Within ML-DFT-r2SCAN, K2Cd3Ag3F12 (P-62m, no. 189) is found to have an electronic density of states at the Fermi level N(E_F) of 0.328 per eV per atom. Within ML-r²SCAN+rVV10, Y14Zn7Ni9Se36S3 (Pmmn, no. 59) is found to have a Debye temp. of 285 K. Within ML-DFT-r2SCAN, Y2V3Ga3SnRh2 (C2/c, no. 15) is found to have an interband imaginary permittivity ε″ at 3 eV of 15.8. Within ML-DFT-r2SCAN, IrCoSi (Pnma, no. 62) is found to have a longitudinal sound velocity v_L of 5.54 km/s. Rb2Zr(NbO3)6 (R-3, no. 148) was studied in ML-DFT-r2SCAN, where its max. polar LO freq. equals 896 cm⁻¹. CrRuP2 (Cmc2_1, no. 36) was studied in ML-DFT-r2SCAN, where its formation energy with SOC equals -0.51 eV per atom. BaIr(SeO4)2 (P-1, no. 2) was studied in ML-r²SCAN shifted to the HSE06 gap, where its absorption threshold for vertical transitions at α = 10 μm⁻¹ equals 2.89 eV. Within ML-DFT-r2SCAN, Ba3Be3P6S7O14 (P2_12_12_1, no. 19) (at 300 K) is found to have a median mean free path of heat-carrying phonons of 18.2 nm. Within ML-r²SCAN + SOC, B10H9HgO2 (P-1, no. 2) is found to have an α (VB spin splitting) of 0.0000 eV Å. Ga2Cu3AsSO7 (Pm, no. 6) was studied in ML-r²SCAN and HSE06, where its total intensity of the IR-active modes equals 7863 km/mol. Within ML-DFT-r2SCAN, HfZr6Au (Amm2, no. 38) is found to have a plasmonic FOM (−Re ε/Im ε) at 633 nm of 0.22. Within ML-DFT-r2SCAN, BaZrSi2O7 (P3, no. 143) is found to have a linear pressure coefficient of E_g of 33 meV/GPa. Within ML-DFT-r2SCAN, a neutral missing nickel atom in LaNi2Ge2 (I4/mmm, no. 139) (Ni-rich) is found to have an E_f (unrelaxed) of 0.97 eV. Within ML-DFT-r2SCAN, SrPt2O4 (P-1) is found to have a bulk modulus (K) of 116 GPa. ordered Hf0.5Zr0.5Pt2Mg (P4/mmm, no. 123) was studied in ML-DFT-r2SCAN, where its interband imaginary permittivity ε″ at 1.25 eV equals 26.0. Within ML-DFT-r2SCAN, TaCrMnGa (F-43m, no. 216) is found to have a B/G ratio of 1.60. YbScSi (Pnma, no. 62) was studied in ML-DFT-r2SCAN, where its R at λ = 450 nm equals 46.2 %. Sb3O7F (F-43m, no. 216) was studied in ML-DFT-r2SCAN, where its vibrational free energy F_vib at T = 50 K equals 73.0 meV/atom. Sc7O2Cl5 (Cmm2) was studied in ML-DFT-r2SCAN, where its E_coh equals 5.01 eV per atom. Within ML-r²SCAN and r²SCAN+rVV10, BaSrSeS (R3m) is found to have a birefringence δ of 0.006. TlCr8Ga2AgS16 (Pmn2_1, no. 31) was studied in ML-DFT-r2SCAN, where its vibrational free energy F_vib at T = 298 K equals 4 meV/atom. An arsenic-on-phosphorus antisite defect in ordered ZnSnAs1.5P0.5 (C2, no. 5) (in the growth that favours it most) was studied in ML-r²SCAN with HSE06 band edges (remark: further charges may be stable), where its formation energy in the 0 charge state with the Fermi level at the valence band maximum equals -0.07 eV. Within ML-DFT-r2SCAN, Sr3Ta10Al2Ga (Pm, no. 6) is found to have an interband imaginary permittivity ε″ at 3 eV of 13.6. Within ML-DFT-r2SCAN, CuSn3Ge (P2_1/m, no. 11) is found to have an interband imaginary permittivity ε″ at 2 eV of 27.0. Within ML-DFT-r2SCAN, Y3Ni10Ru2 (I4/mmm, no. 139) is found to have an unscreened Drude ħω_p of 2.84 eV. Within ML-DFT-r2SCAN, NaAlPo2 (I-42d) is found to have an effective mass of holes in the c direction of 0.236 m_e. Sc6Sb2As3P4Ru3 (I4/mmm, no. 139) was studied in ML-DFT-r2SCAN, where its B/G ratio equals 1.84. Within ML-DFT-r2SCAN, InMoAu4Al2 (R-3m, no. 166) is found to have a stiffness coefficient c13 of 94 GPa. Within ML-DFT-r2SCAN, Zn3Nb3Ir2 (P-3m1, no. 164) is found to have an interband imaginary permittivity ε″ at 0.5 eV of 59. Within ML-DFT-r2SCAN, MoSe (C2/m, no. 12) is found to have an interband imaginary permittivity ε″ at 1.5 eV of 8.5. Within ML-DFT-r2SCAN, NiS (P4_2/m, no. 84) is found to have a phonon band centre of 255 cm⁻¹. Within ML-HSEsol, MgAs2O6 (P6_3/mcm, no. 193) is found to have an estimated band gap with SOC of 5.25 eV.